* hexagonal CaSr2In6O12 (space group #174): ML-DFT (r2SCAN) hole mass parallel to the c-axis 4.9 m_0
* trigonal RbCaBiBr6 (space group #163): ML-r²SCAN+rVV10 hole mass parallel to the c-axis 17.4 m_0
* monoclinic SrCdIn3Sn2Cl11 (space group #15): ML-r²SCAN+rVV10 hole mass parallel to the c-axis 1.54 m_0
* Cs3Fe2Br3Cl6 (space group Pnnn): ML-r²SCAN+U+rVV10 hole mass parallel to the c-axis 5.3 m_0
* Ba3Sc2IrO9 (space group Immm): ML-DFT (r2SCAN) hole mass parallel to the c-axis 5.4 m_0
* AlTaO4 (space group Pbcn): ML-DFT (r2SCAN) hole mass parallel to the c-axis 1.93 m_0
* trigonal zirconium molybdate (space group #164): ML-DFT (r2SCAN) hole mass parallel to the c-axis 5.9 m_0
* rhombohedral Lu2PbAt2 (space group #166): ML-r²SCAN+rVV10 hole mass parallel to the c-axis 6.8 m_0
* KLaCl2F2 (space group P4/mmm): ML-DFT (r2SCAN) hole mass parallel to the c-axis 3.3 m_0
* hexagonal ordered MgTe0.8S0.2 (space group #176): ML-r²SCAN+rVV10 hole mass parallel to the c-axis 1.73 m_0
* orthorhombic HgThSnBr6 (space group #23): ML-r²SCAN+rVV10 hole mass parallel to the c-axis 3.2 m_0
* orthorhombic RaSi6N8 (space group #44): ML-DFT (r2SCAN) hole mass parallel to the c-axis 2.50 m_0
* triclinic BaAg2SiTe3Se (space group #1): ML-DFT (r2SCAN) hole mass parallel to the c-axis 0.44 m_0
* Rb2Sr9Te4Se6 (space group Pbca): ML-r²SCAN+rVV10 hole mass parallel to the c-axis 3.2 m_0
* tetragonal Zn2SiTeSe3 (space group #121): ML-DFT (r2SCAN) hole mass parallel to the c-axis 0.71 m_0
* orthorhombic C6H2Rb2P2O4 (space group #62): ML-r²SCAN+rVV10 hole mass parallel to the c-axis 11.1 m_0